Surrogate-model predictions for known or invented materials

With ML-GW (G0W0 from r2SCAN), we obtain for ScGaO3 [Pnma] an estimated least direct gap of 6.8 eV.
With ML-r2SCAN+rVV10, we obtain for defect chalcopyrite HgAl2Te4 an estimated least direct gap of 1.6 eV.
Calculations on monoclinic Te18H16 [P21/c] with ML-HSE06 hybrid DFT yield an estimated least direct gap of 1.3 eV.
Calculations on tetragonal Cs11Rb3Te3H8 [P4mm] with ML-r2SCAN+rVV10 yield an estimated least direct gap of 2.5 eV.
Calculations on orthorhombic Rb2NaVSe3S [Pnma] with ML-r2SCAN+rVV10 yield an estimated least direct gap of 1.5 eV.
Calculations on hexagonal CsTlGd2Te4 [P-6m2] with ML-HSE06 hybrid DFT yield an estimated least direct gap of 1.9 eV.
With ML-HSE06 hybrid DFT, we obtain for tetragonal ordered BiOI0.5Cl0.5 [P4/nmm] an estimated least direct gap of 2.7 eV.
Calculations on LiFe2Cu2P2O11 [P21] with ML-HSE06 hybrid DFT yield an estimated least direct gap of 2.9 eV.
With ML-HSE06 hybrid DFT, we obtain for hexagonal caesium nickel chloride [P63/mmc] an estimated least direct gap of 4.6 eV.
With ML-HSE06 hybrid DFT, we obtain for monoclinic KSbS3 [P21] an estimated least direct gap of 2.6 eV.
Calculations on NaCuNi2V2O8 [Pban] with ML-HSE06 hybrid DFT yield an estimated least direct gap of 2.5 eV.
Calculations on orthorhombic RaSiO3 [P212121] with ML-r2SCAN meta-GGA yield an estimated least direct gap of 5.0 eV.
With ML-HSE06 hybrid DFT, we obtain for B2MoO5 [Pnc2] an estimated least direct gap of 1.7 eV.
With ML-HSE06 hybrid DFT, we obtain for triclinic Y6Fe3Mo4S3O27 [P-1] an estimated least direct gap of 2.0 eV.
Calculations on orthorhombic SrMnO(YO3) [Pnma] with ML-HSE06 hybrid DFT yield an estimated least direct gap of 3.1 eV.
With ML-HSE06 hybrid DFT, we obtain for orthorhombic BaLaAuTe3 [Pnma] an estimated least direct gap of 1.5 eV.
With ML-r2SCAN+U, we obtain for orthorhombic Al4Fe6Co5O20 [Cmce] an estimated least direct gap of 1.4 eV.
With ML-HSE06 hybrid DFT, we obtain for tetragonal ordered Ba0.5Ca0.5AgP [I-42d] an estimated least direct gap of 0.9 eV.
Calculations on triclinic La5ThW2O13Cl5 [P-1] with ML-r2SCAN+rVV10 yield an estimated least direct gap of 3.2 eV.
Calculations on C9H4OCl4 [P1] with ML-HSE06 hybrid DFT yield an estimated least direct gap of 4.1 eV.
With ML-HSE06+D3, we obtain for rhombohedral NaGe2NO6 [R-3] an estimated least direct gap of 4.7 eV.
Calculations on cubic Y2Tc3O9 [I23] with ML-HSE06 hybrid DFT yield an estimated least direct gap of 2.6 eV.
Calculations on trigonal magnesium selenide [P3221] with ML-vdW-DF-cx yield an estimated least direct gap of 2.4 eV.
With ML-r2SCAN+rVV10, we obtain for monoclinic C14H42CaN4O16 [C2] an estimated least direct gap of 5.1 eV.